Surrogate-model predictions

Within surrogate HSE06, a pair made of arsenic at the silicon position and phosphorus at the silicon position in sinoite (disilicon dinitride oxide) is found to have a pair binding energy (As_Si⁻¹ + P_Si⁺¹ -> (As_Si–P_Si)⁰, > 0 is attractive) of 1.35 eV.
A pair made of substitutional beryllium and substitutional hafnium in cubic diamond (carbon) was studied in ML-predicted HSE06 (remark: shallow levels aren't counted), where its acceptor ionization energy (0/−1) equals 3.84 eV.
A pair made of indium at the silicon position and interstitial oxygen in beta-silicon nitride (space group No. 176) was studied in ML-HSE06 (remark: shallow levels aren't counted), where its transition level (−1/−3) above E_v equals 2.99 eV.
Within ML-estimated HSE06, Mg on Ge's site next to S on O's site in α-quartz GeO2 (space group P3121) is found to have a pair binding energy (Mg_Ge⁰ + S_O⁺² -> (Mg_Ge–S_O)⁺², > 0 is attractive) of 4.54 eV.
Within ML-predicted r²SCAN, molybdenum hopping between interstitial positions in tetragonal zirconia (space group No. 137) (2+ charge state) is found to have a migration barrier of 2.23 eV.
Interstitial C next to interstitial H in β-Ga2O3 (space group C2/m) was studied in surrogate HSE06, where its pair binding energy (C_i⁰ + H_i⁺¹ -> (C_i–H_i)⁺¹, > 0 is attractive) equals 0.78 eV.
Within surrogate HSE06, Sn on Al's site next to Y on Al's site in rhombohedral LaAlO3 (space group R-3c) is found to have a pair binding energy (Fermi energy at the valence band edge, > 0 is attractive) of -0.09 eV.
Within estimated r²SCAN, B migration by the interstitial mechanism in ZnO (space group P63mc) (wurtzite, charge +1) is found to have a migration barrier of 1.09 eV.
Within estimated HSE06, a pair made of carbon at the oxygen position and sulfur at the oxygen position in hafnium oxide (space group No. 29) is found to have a pair binding energy (C_O⁺² + S_O⁰ -> (C_O–S_O)⁺², > 0 is attractive) of 1.72 eV.
Within ML-predicted HSE06, a pair made of scandium at the hafnium position and tungsten at the hafnium position in ordered Hf0.5Zr0.5O2 (space group No. 7) (long-range-ordered alloy) is found to have a pair binding energy (Sc_Hf⁻¹ + W_Hf⁻¹ -> (Sc_Hf–W_Hf)⁻², > 0 is attractive) of -0.11 eV.
A pair made of interstitial chlorine and interstitial sodium in diamond cubic silicon was studied in ML-estimated HSE06, where its pair binding energy (Cl_i⁺¹ + Na_i⁺¹ -> (Cl_i–Na_i)⁺², > 0 is attractive) equals -0.06 eV.
Within ML-r²SCAN, Zn migration by the vacancy mechanism in Pt (space group Fm-3m) (fcc, on Pt's site, paired with a vacancy of Pt) is found to have a migration barrier of 1.3 eV.
Within surrogate HSE06, a pair made of lutetium at the boron position and sulfur at the nitrogen position in h-boron nitride is found to have a pair binding energy (Lu_B⁺¹ + S_N⁺¹ -> (Lu_B–S_N)⁺², > 0 is attractive) of -0.02 eV.
A pair made of lanthanum at the boron position and rhenium at the boron position in cubic boron arsenide (space group No. 216) was studied in ML-HSE06 (remark: shallow levels aren't counted), where its donor level (+1/0) above E_v equals 1.17 eV.
A pair made of palladium at the carbon position and vanadium at the silicon position in 4H-silicon carbide (space group No. 186) was studied in ML-predicted HSE06, where its pair binding energy (Pd_C⁰ + vanadium_Si⁻¹ -> (Pd_C–vanadium_Si)⁻¹, > 0 is attractive) equals 1.56 eV.
Tungsten hopping between interstitial positions in zircon-type hafnium silicate (space group No. 141) (3+ charge state) was studied in ML-predicted r²SCAN, where its migration barrier equals 1.07 eV.
Within ML-predicted HSE06, a pair made of calcium at the indium position and yttrium at the zinc position in IGZO (space group No. 10) (long-range-ordered alloy) is found to have a pair binding energy (Ca_In⁰ + Y_Zn⁺¹ -> (Ca_In–Y_Zn)⁺¹, > 0 is attractive) of 0.12 eV.
A pair made of tungsten at the gallium position and yttrium at the gallium position in alpha-gallium nitride was studied in ML-HSE06 (remark: shallow levels aren't counted), where its donor level (+1/0) above E_v equals 2.9 eV.
Within ML-estimated HSE06, a pair made of carbon at the nitrogen position and interstitial lithium in 2H-aluminum nitride is found to have a pair binding energy (C_N⁺³ + Li_i⁺¹ -> (C_N–Li_i)⁺⁴, > 0 is attractive) of -0.55 eV.
Within ML-HSE06, a pair made of selenium at the oxygen position and interstitial beryllium in zircon (ZrSiO4) (remark: shallow levels aren't counted) is found to have a transition level (+4/+2) above E_v of 0.71 eV.
Within surrogate HSE06, Ba on Mg's site next to Cd on Mg's site in MgO (space group Fm-3m) is found to have a pair binding energy (neutral pair from neutral constituents, > 0 is attractive) of 0.07 eV.
Within ML-estimated HSE06, a pair made of lanthanum at the aluminum position and interstitial copper in alpha-alumina (remark: shallow levels aren't counted) is found to have a transition level (+1/−1) above E_v of 7.01 eV.
A pair made of gallium at the phosphorus position and gallium at the phosphorus position in ZB indium phosphide was studied in surrogate HSE06, where its pair binding energy (neutral pair from neutral constituents, > 0 is attractive) equals 0.85 eV.
The carbon–vacancy pair moving on the silicon sublattice in fluorite-type nickel disilicide (space group No. 225) was studied in estimated r²SCAN, where its migration barrier equals 1.63 eV.
Bismuth hopping between interstitial positions in anatase titanium dioxide (space group No. 141) (5+ charge state) was studied in ML-estimated r²SCAN, where its migration barrier equals 2.07 eV.
Within estimated HSE06, a pair made of aluminum at the tungsten position and interstitial hydrogen in 2H-tungsten disulfide (space group No. 194) is found to have a pair binding energy (neutral pair from neutral constituents, > 0 is attractive) of 1.99 eV.
Within estimated HSE06, a pair made of calcium at the gallium position and niobium at the gallium position in zinc blende gallium arsenide is found to have a pair binding energy (Ca_Ga⁻¹ + Nb_Ga⁺² -> (Ca_Ga–Nb_Ga)⁺¹, > 0 is attractive) of 0.63 eV.
Carbon hopping between interstitial positions in hexagonal lanthanum oxide (space group No. 164) (neutral charge state) was studied in surrogate r²SCAN, where its migration barrier equals 1.6 eV.
Within ML-estimated r²SCAN, sulfur hopping between interstitial positions in zinc blende ZnSe (space group No. 216) (neutral charge state) is found to have a migration barrier of 0.68 eV.
Within surrogate HSE06, a pair made of silver at the yttrium position and interstitial hydrogen in cubic yttrium oxide (remark: shallow levels aren't counted) is found to have a donor ionization energy (+1/0) of 4.73 eV.
Interstitial Co next to interstitial H in ZnTe (space group F-43m) was studied in ML-HSE06 (remark: shallow levels aren't counted), where its transition level (+2/0) above E_v equals 0.69 eV.
Within ML-predicted HSE06, F on O's site next to Si on Sn's site in α-SnO (space group P4/nmm) is found to have a pair binding energy (Fermi energy at mid-gap, > 0 is attractive) of 0.08 eV.